## P-3m1 Cs2PtC2(10-10) on C2/m Al2O3(100)
ML-r²SCAN+rVV10 with HSE06 band edges results
valence band offset of Cs2PtC2 with respect to Al2O3: 5.44 eV

## Pnma GeS(001) on Fm-3m CaO(100)
ML-r²SCAN+rVV10 with HSE06 band edges results
valence band offset of GeS with respect to CaO: 1.70 eV

## cubic Pr2O3(100) with a hexagonal ZnO(11-20) overlayer
ML-r²SCAN+rVV10 with HSE06 band edges results
remark: 4f levels left out
valence band offset of ZnO with respect to Pr2O3: -0.07 eV

## rhombohedral BiInO3(11-20) with a hexagonal MoSe2(0001) overlayer
ML-r²SCAN+rVV10 with HSE06 band edges results
valence band offset of MoSe2 with respect to BiInO3: 1.46 eV

## R-3c AlF3(01-12) on I41/a SrZnF4(001)
ML-r²SCAN+rVV10 with HSE06 band edges results
valence band offset of AlF3 with respect to SrZnF4: -0.75 eV

## orthorhombic Sr2Ta2O7(010) with an orthorhombic antiperovskite Ba3GeO(010) overlayer
ML-r²SCAN+rVV10 with HSE06 band edges results
valence band offset of Ba3GeO with respect to Sr2Ta2O7: 4.13 eV

## cubic C(110) with a cubic PbTe(100) overlayer
ML-r²SCAN+rVV10 with HSE06 band edges results
valence band offset of PbTe with respect to C: 0.88 eV

## trigonal CaSb2O6(10-12) with a cubic K2O(110) overlayer
ML-r²SCAN+rVV10 with HSE06 band edges results
valence band offset of K2O with respect to CaSb2O6: 2.89 eV

## B1 KI(100) with a half-Heusler YNiSb(110) overlayer
ML-r²SCAN+rVV10 with HSE06 band edges results
valence band offset of YNiSb with respect to KI: 3.71 eV

## cubic Si(111) with an orthorhombic LaLuO3(100) overlayer, coincidence cell 2
ML-r²SCAN+rVV10 with HSE06 band edges results
valence band offset of LaLuO3 with respect to Si: -3.44 eV

## R-3m B(11-20) on Fm-3m BaF2(110), fit 2
ML-r²SCAN+rVV10 with HSE06 band edges results
valence band offset of B with respect to BaF2: 6.22 eV

## trigonal Li2ZrF6(10-10) with a cubic BAs(111)B overlayer
ML-r²SCAN+rVV10 with HSE06 band edges results
valence band offset of BAs with respect to Li2ZrF6: 5.57 eV

## t-ZrO2(100) with a cubic AlP(110) overlayer, coincidence cell 2
ML-r²SCAN+rVV10 with HSE06 band edges results
valence band offset of AlP with respect to ZrO2: 3.33 eV

## cubic Si(100) with a tetragonal SnF4(001) overlayer, coincidence cell 3
ML-r²SCAN+rVV10 with HSE06 band edges results
valence band offset of SnF4 with respect to Si: -5.03 eV

## tetragonal SnO2(110) with a tetragonal CuAlS2(110) overlayer
ML-r²SCAN+rVV10 with HSE06 band edges results
valence band offset of CuAlS2 with respect to SnO2: 2.42 eV

## hexagonal ZnO(10-10) with a tetragonal Ga2AsP(100) [zincblende (110)] overlayer
ML-r²SCAN+rVV10 with HSE06 band edges results
valence band offset of Ga2AsP with respect to ZnO: 1.97 eV